Surrogate-model predictions

The P_O substitutional defect immediately neighbouring W occupying one Y site in bixbyite Y2O3 was studied in estimated HSE06 (remark: shallow levels aren't counted), where its thermodynamic charge transition level (0/-1) from the valence band equals 4.74 eV. Within estimated HSE06, the V_O-Na_i pair in ZrSiO4 (space group I41/amd) (remark: shallow levels aren't counted) is found to have a thermodynamic charge transition level (+3/+1) from the valence band of 2.93 eV. Within surrogate HSE06, a Li_i interstitial beside a Li_i interstitial in monoclinic HfO2 (remark: shallow levels aren't counted) is found to have a ε(+2/0) − E_V of 4.99 eV. Within ML-estimated HSE06, substitutional La on the Al site immediately neighbouring the As-on-N substitution in wurtzite AlN (space group P63mc) (remark: shallow levels aren't counted) is found to have a thermodynamic +1/0 level above the valence band of 1.68 eV. A La atom occupying a Ga site paired with substitutional Re on the Ga sublattice in hexagonal GaN was studied in ML-estimated HSE06 (remark: shallow levels aren't counted), where its transition level above valence band (0/-1) equals 3.03 eV. One Be atom in place of a host In atom immediately neighbouring F at an interstitial site in zinc-blende InP was studied in ML-estimated HSE06 (remark: shallow levels aren't counted), where its -1/-2 thermodynamic level (from VBM) equals 0.99 eV. Substitutional Hf on the Ga site and Ni at an interstitial site on neighbouring sites in β-Ga2O3 (space group C2/m) was studied in ML-predicted HSE06 (remark: shallow levels aren't counted), where its transition level above valence band (+3/+2) equals 2.04 eV. Within ML-estimated HSE06, Li replacing a B atom paired with substitutional Y on the B sublattice in BN (space group F-43m) (remark: shallow levels aren't counted) is found to have a +1/0 thermodynamic level (from VBM) of 0.65 eV. Al on Mo's site next to Na on Mo's site in 2H-MoS2 (space group P63/mmc) was studied in estimated HSE06 (remark: shallow levels aren't counted), where its -2/-3 thermodynamic level (from VBM) equals 0.84 eV. Within estimated HSE06, a P atom occupying an O site next to Sn on the Zr site in baddeleyite (ZrO2) (remark: shallow levels aren't counted) is found to have an energy of the +3/-1 transition above the valence band top of 2.54 eV. Within ML-predicted HSE06, an extra, interstitial Co atom paired with an extra, interstitial Si atom in diamond cubic Si (space group Fd-3m) (remark: shallow levels aren't counted) is found to have a ε(+1/0) referenced to the valence band edge of 0.56 eV. Within surrogate HSE06, a complex of B substituting for Al and a N atom at an interstitial site in α-Al2O3 (remark: shallow levels aren't counted) is found to have a location of ε(0/-1) above the valence band edge of 3.62 eV. Within estimated HSE06, tin on the silicon site beside gallium at an oxygen site in low quartz (SiO2) (remark: shallow levels aren't counted) is found to have a transition level above valence band (+4/+3) of 0.47 eV. F at an O site next to a N interstitial in rutile GeO2 (space group P42/mnm) was studied in surrogate HSE06 (remark: shallow levels aren't counted), where its ε(+1/0) referenced to the valence band edge equals 1.83 eV. Within ML-predicted HSE06, a Hf_Sr substitution beside Al replacing a Ti atom in tetragonal SrTiO3 (space group I4/mcm) (remark: shallow levels aren't counted) is found to have a (+3/+1) level measured from the valence band maximum of 0.35 eV. Within surrogate HSE06, vanadium replacing silicon paired with aluminum replacing silicon in zinc-blende SiGe (space group F-43m) (an ordered alloy) (remark: shallow levels aren't counted) is found to have a transition level above valence band (0/-1) of 0.41 eV.